Surrogate-model predictions

orthorhombic IrGe(001) on top of hexagonal tungsten carbide (10-10) was studied in surrogate r2SCAN+rVV10, where its work of separation W_sep equals 3.12 J m-2.
Within surrogate r2SCAN+rVV10, cubic antiperovskite Ca3PN(110) on top of tetragonal thallium indium ditelluride (110) is found to have a work of separation W_sep of 0.85 J m-2.
I4/m Nb4N5(100) on R-3m Bi2Se3(0001) was studied in surrogate r2SCAN+rVV10 (remark: this method failed a lab check: work of separation), where its work of separation W_sep equals 1.17 J m-2.
Within surrogate r2SCAN+rVV10, cementite-type Cr3C(011) on top of cubic lithium bromide (110) (remark: this method failed a lab check: work of separation) is found to have a work of separation W_sep of 1.12 J m-2.
Within surrogate r2SCAN+rVV10, orthorhombic silicon disulfide (010) on top of cubic zinc sulfide (110) is found to have a work of separation W_sep of 0.18 J m-2.
hexagonal zirconium(10-10) on top of tetragonal Ta2Ni(101) was studied in surrogate r2SCAN+rVV10, where its work of separation W_sep equals 4.6 J m-2.
C11b TaNi2(001) on top of B35 CoSn(10-10) was studied in surrogate r2SCAN+rVV10, where its work of separation W_sep equals 3.58 J m-2.
Within surrogate r2SCAN+rVV10, orthorhombic Pd7Se4(100) on top of orthorhombic magnesium silicon nitride (010) (remark: this method failed a lab check: work of separation) is found to have a work of separation W_sep of 1.47 J m-2.
Within surrogate r2SCAN+rVV10, P21/m MoTe2(001) on C2/c Nb2O5(001) (remark: this method failed a lab check: work of separation) is found to have a work of separation W_sep of 0.29 J m-2.
Within surrogate r2SCAN+rVV10, hexagonal vanadium aluminum carbide (10-10) on top of tetragonal tungsten disilicide (101) is found to have a work of separation W_sep of 2.17 J m-2.
tetragonal pentatantalum trisilicide (110) on top of orthorhombic Sr2SnS4(010) was studied in surrogate r2SCAN+rVV10 (remark: this method failed a lab check: work of separation), where its work of separation W_sep equals 2.1 J m-2.
tetragonal dimolybdenum nitride (101) on top of cubic Ni3Ge(111) was studied in surrogate r2SCAN+rVV10, where its work of separation W_sep equals 4.35 J m-2.
P63/mmc Tc(10-10) on F-43m CdSe(110) was studied in surrogate r2SCAN+rVV10 (remark: this method failed a lab check: work of separation), where its work of separation W_sep equals 1.88 J m-2.
hexagonal holmium(0001) on top of cubic iridium(100) was studied in surrogate r2SCAN+rVV10, where its work of separation W_sep equals 5.37 J m-2.
tetragonal tantalum dioxide (101) on top of monoclinic ScAl3N4(010) [wurtzite (11-20)] was studied in surrogate r2SCAN+rVV10 (remark: this method failed a lab check: work of separation), where its work of separation W_sep equals 3.01 J m-2.
Within surrogate r2SCAN+rVV10, body-centered cubic sodium(100) on top of hexagonal niobium diselenide (0001) is found to have a work of separation W_sep of 1.35 J m-2.